Estimates for ideal, clean interfaces

ML-estimated r²SCAN+rVV10 predicts that C40 NbGe$_{2}$(10$\bar{1}$0) on top of orthorhombic LaAsTe(001) (remark: this method failed a lab check: work of separation) has an interfacial work of separation of 1.36 J/m^2.
ML-estimated r²SCAN+rVV10 predicts that hexagonal Pt$_{2}$Si$_{3}$(0001) on top of CsCl-type SmRh(110) has an interfacial work of separation of 3.01 J/m^2.
ML-estimated r²SCAN+rVV10 gives cubic ZrMo$_{2}$(110) on top of fcc Al(111) an interfacial work of separation of 4.04 J/m^2.
ML-estimated r²SCAN+rVV10 predicts that I4/mcm Cr5B3(001) on Pm-3m LaCd(100) has an interfacial work of separation of 3.61 J/m^2.